Estimates, from a fitted model

For each compound: ML-estimated second-order elastic constant C11 [gigapascals]; ML-estimated thermal conductivity [W/m·K]; ML-estimated volume per atom [Å³]; ML-estimated Young's modulus [GPa]; ML-estimated shear modulus G [GPa]
Li$_{3}$AlSbPS$_{8}$: 47.0 1.29 21.5 37.0 14.7
Sr$_{3}$B$_{35}$C$_{4}$: 441 21.4 8.60 376 165
ZrCo1.88Si0.15Sn0.85: 237 17.6 15.02 197 77
Fe$_{0.943}$O$_{0.95}$Ge$_{0.05}$: 233 4.51 10.27 145 54
Nb0.08Ti0.92: 154 12.4 17.58 101 38.5
Mn$_{3}$Al$_{2}$(TiO$_{4}$)$_{3}$: 290 3.14 10.56 208 80
Ir$_{0.21}$Ni$_{0.63}$Rh$_{0.06}$Os$_{0.1}$: 372 29.6 12.20 310 117
Ba$_{0.85}$Sr$_{0.15}$MoO$_{4}$: 99 3.10 16.25 70 27.4
Na$_{3}$FeBr$_{6}$O$_{12}$ (No. 148): 49.2 1.47 16.10 34.4 13.4
Tb$_{2}$SnO$_{4}$: 150 2.29 15.89 114 44.0
Mn$_{0.8}$Co$_{0.2}$: 184 16.0 12.51 209 83
LuTlI$_{4}$: 27.9 0.440 41.5 18.4 7.1
Cd$_{5}$O$_{2}$: 109 5.4 17.95 54 20.2
AlP0.97As0.03 (F-43m): 133 40.6 20.5 124 49.2
Ni$_{0.3}$Sn$_{1.1}$Pd$_{0.7}$: 166 35.3 18.51 117 41.8
MgClF (magnesium chloride fluoride): 112 5.9 16.23 73 29.4